Estimated by a model fitted to DFT

Task: estimate the ML-estimated HSE06 result for P on O's site next to interstitial Li in monoclinic HfO2 (remark: shallow levels aren't counted).
Answer: +8/+6 level relative to the VBM 1 eV

Task: estimate the ML-predicted HSE06 result for B at a site normally held by Al with one Y atom in place of a host Al atom as its nearest neighbour in sapphire (Al2O3) (remark: shallow levels aren't counted).
Answer: 0/-2 level relative to the VBM 7.11 eV